Machine-learning estimates, not calculations

At the estimated HSE06 level, a complex of Bi replacing Si and the C self-interstitial in 4H-SiC (remark: shallow levels aren't counted) shows a transition level below conduction band (0/-1) of 1.27 eV.